# Properties predicted by machine learning for known or invented materials (not first-principles results)

ML-r2SCAN+rVV10 run on Ag2Zn3 (P-3m1), (02-21) surface finished: electron work function = 4.3 eV